Machine-learning estimates for real and hypothetical materials (not calculations)

ML-r2SCAN+rVV10 run on 1L-SnSe₂ in contact with TiC(100) finished: unrelaxed work of separation = 0.6 J/m²
ML-r2SCAN+rVV10 with HSE06 band edges run on MgSe₂(110) [Pa3̄]/ScF₃(110) [Pm3̄m] stack finished: valence offset (film less substrate) = 5.4 eV
ML-r2SCAN with HSE06 band edges run on Sc3GaO6 in R-3, Ga on Sc's site (remark: further charges may be stable) finished: transition level above valence band (+1/0) = 0.7 eV
ML-r2SCAN with HSE06 band edges run on magnesium zirconium nitride (MgZrN₂) in I4₁/amd, Nb replacing Zr (Nb_Zr), in the growth environment that most promotes this defect (remark: further charges may be stable) finished: formation energy with Fermi level in mid gap = -0.3 eV
ML-HSEsol run on BeHgGe2P4 in I-42d finished: electronic permittivity = 11
ML-r²SCAN run on Ba₃SiO₅ (tribarium silicate) in P4̄3m, (100)-oriented surface, from the bulk band edges finished: ionization energy = 2.8 eV
ML-r²SCAN run on AsCaGeNi₂ in I4mm finished: plasma frequency = 4.6 eV
ML-r2SCAN+rVV10 run on AgMg(110) on LiGaO2(100) (β-NaFeO2 structure) (remark: this method failed a lab check) finished: work of separation = 1.8 J/m²
ML-r²SCAN run on CaZr2O5 in Cmcm finished: static dielectric constant = 13
ML-r²SCAN run on intermetallic Mn₂Pt₅Au(100) in Cmcm finished: surface energy = 1.8 J/m2
ML-r²SCAN run on crystalline YV on amorphous ZrO2 (remark: a learned potential made the glass; this method failed a lab check) finished: effective work function = 3.5 eV
an ML model of a dielectric-dependent hybrid + SOC run on β-Al1.25In0.25Ga0.5O3/β-In0.25Ga1.75O3 on β-Al0.75Ga1.25O3(−201) (remark: this method failed a lab check) finished: electron barrier from the first layer into the second = -0.8 eV